Estimates for ideal, clean interfaces

Within ML-predicted r2SCAN+rVV10, YB₂(101̄1) on top of YPtSb(110) (remark: this method failed a lab check: work of separation) is found to have a work of separation per unit area of 1.97 J m-2. Zr₃Al₃C₅(0001) on top of CsAgO(101) was studied in ML-predicted r2SCAN+rVV10 (remark: this method failed a lab check: work of separation), where its work of separation per unit area equals 0.74 J m-2. Within ML-predicted r2SCAN+rVV10, Hf₃Te₂(001) on top of NdSF(001) (remark: this method failed a lab check: work of separation) is found to have a work of separation per unit area of 0.32 J m-2. Within ML-predicted r2SCAN+rVV10, monoclinic MoO₂(010) on top of SrCl₂(110) (remark: this method failed a lab check: work of separation) is found to have a work of separation per unit area of 0.59 J m-2. Y₃Ge₅(001) on top of TmTl(110) was studied in ML-predicted r2SCAN+rVV10, where its work of separation per unit area equals 1.81 J m-2. Within ML-predicted r2SCAN+rVV10, Ba₂Nb₅O₉(001) on top of BaMoO₃(100) is found to have a work of separation per unit area of 3.06 J m-2. Ce₂N₂Se(011̄1) on top of NaInS₂(101̄4) was studied in ML-predicted r2SCAN+rVV10, where its work of separation per unit area equals 1.02 J m-2. Within ML-predicted r2SCAN+rVV10, WC(101̄1) on top of TmIn₃(110) is found to have a work of separation per unit area of 2.71 J m-2. Ti₅Si₃(0001) on top of TiRe(100) was studied in ML-predicted r2SCAN+rVV10, where its work of separation per unit area equals 5.22 J m-2. P-3m1 Ge2Sb2Te5(0001) on F-43m ZnTe(111)A was studied in ML-predicted r2SCAN+rVV10, where its work of separation per unit area equals 0.33 J m-2. Pm-3m NiAl(110) on I4/m Ga2Te5(121) was studied in ML-predicted r2SCAN+rVV10 (remark: this method failed a lab check: work of separation), where its work of separation per unit area equals 1.34 J m-2. Pa-3 PdSb2(110) on I-42d CuInS2(110) was studied in ML-predicted r2SCAN+rVV10 (remark: this method failed a lab check: work of separation), where its work of separation per unit area equals 0.98 J m-2. Within ML-predicted r2SCAN+rVV10, P21/m TaSe3(001) on Fm-3m Na2O(111) (remark: this method failed a lab check: work of separation) is found to have a work of separation per unit area of 0.47 J m-2. rhombohedral Ga₂O₃(011̄2) on top of Bi₂MoO₆(120) was studied in ML-predicted r2SCAN+rVV10, where its work of separation per unit area equals 1.24 J m-2. Within ML-predicted r2SCAN+rVV10, HfTe₃(001) on top of MnPt(001) is found to have a work of separation per unit area of 1.96 J m-2. Within ML-predicted r2SCAN+rVV10, Cu₂ZnSnS₄(001) on top of LiOH(001) is found to have a work of separation per unit area of 0.53 J m-2. Within ML-predicted r2SCAN+rVV10, V(100) on top of RuO₂(110) is found to have a work of separation per unit area of 5.24 J m-2. Within ML-predicted r2SCAN+rVV10, Os(101̄0) on top of Y₂C(101̄4) is found to have a work of separation per unit area of 3.45 J m-2. TiIr₃(110) on top of ScGe(010) was studied in ML-predicted r2SCAN+rVV10, where its work of separation per unit area equals 4.57 J m-2. Within ML-predicted r2SCAN+rVV10, Pm-3m TbZn(110) on Cmcm ZrSi2(021) is found to have a work of separation per unit area of 2.44 J m-2. Within ML-predicted r2SCAN+rVV10, I4122 CdAs2(100) on P63/m LaBr3(10-10) is found to have a work of separation per unit area of 0.62 J m-2. Within ML-predicted r2SCAN+rVV10, TiIr₃(111) on top of hexagonal MoTe₂(0001) (remark: this method failed a lab check: work of separation) is found to have a work of separation per unit area of 1.61 J m-2. Ni₃Si(110) on top of CuRhO₂(112̄0) was studied in ML-predicted r2SCAN+rVV10 (remark: this method failed a lab check: work of separation), where its work of separation per unit area equals 3.03 J m-2. Within ML-predicted r2SCAN+rVV10, VTc(100) on top of AlSb(100) (remark: this method failed a lab check: work of separation) is found to have a work of separation per unit area of 3.38 J m-2. NbAs(103) on top of YF₃(101) was studied in ML-predicted r2SCAN+rVV10 (remark: this method failed a lab check: work of separation), where its work of separation per unit area equals 0.53 J m-2. Within ML-predicted r2SCAN+rVV10, AlB₂(101̄2) on top of NaAlF₄(010) (remark: this method failed a lab check: work of separation) is found to have a work of separation per unit area of 0.44 J m-2. LaMg₃(111) on top of ZrNi₃(0001) was studied in ML-predicted r2SCAN+rVV10, where its work of separation per unit area equals 3.35 J m-2. Within ML-predicted r2SCAN+rVV10, Er(101̄0) on top of BaMoO₃(110) is found to have a work of separation per unit area of 3.2 J m-2. Ti₂O(0001) on top of CdP₂(100) was studied in ML-predicted r2SCAN+rVV10 (remark: this method failed a lab check: work of separation), where its work of separation per unit area equals 2.17 J m-2. Within ML-predicted r2SCAN+rVV10, CoSi(110) on top of TmTl(110) is found to have a work of separation per unit area of 2.58 J m-2. Within ML-predicted r2SCAN+rVV10, Ba₂BiSbO₆(0001) on top of 6H SiC(0001)B is found to have a work of separation per unit area of 2.7 J m-2. V(110) on top of PtCoO₂(112̄0) (delafossite type) was studied in ML-predicted r2SCAN+rVV10 (remark: this method has passed no lab check, and failed one on pairs that react), where its interface separation energy equals 4.65 J m-2.